Estimated by a model fitted to DFT

- P63/mcm Hf5Ge3(10-10) on F-43m BeS(110): surrogate r2SCAN+rVV10 (remark: this method failed a lab check: work of separation) W_sep 1.56 J/m^2
- Ba2Nb5O9(001)/LiF(100): surrogate r2SCAN+rVV10 (remark: this method failed a lab check: work of separation) W_sep 1 J/m^2
- K2MgH4(001)/ZnSnAs2(110): surrogate r2SCAN+rVV10 W_sep 0.44 J/m^2
- AuZn(100)/TiN(100): surrogate r2SCAN+rVV10 W_sep 2.2 J/m^2
- TiB2(0001)/InNbO4(110): surrogate r2SCAN+rVV10 (remark: this method failed a lab check: work of separation) W_sep 3.48 J/m^2
- ZrTe2(0001)/Y3GaO6(110): surrogate r2SCAN+rVV10 (remark: this method failed a lab check: work of separation) W_sep 0.43 J/m^2
- Be(0001)/Cr2AlC(0001): surrogate r2SCAN+rVV10 W_sep 4.95 J/m^2
- Pnma SrSnO3(001) on Pna21 BiInO3(010): surrogate r2SCAN+rVV10 W_sep 2.55 J/m^2
- NbGa3(101)/hexagonal La(0001): surrogate r2SCAN+rVV10 W_sep 2.93 J/m^2
- Ti5Se4(100)/Sr4P2O(001): surrogate r2SCAN+rVV10 (remark: this method failed a lab check: work of separation) W_sep 0.6 J/m^2
- LuMg(110)/Sr2Si(010): surrogate r2SCAN+rVV10 (remark: this method failed a lab check: work of separation) W_sep 1.47 J/m^2
- ErMg(100)/InN(11-20): surrogate r2SCAN+rVV10 (remark: this method failed a lab check: work of separation) W_sep 3.31 J/m^2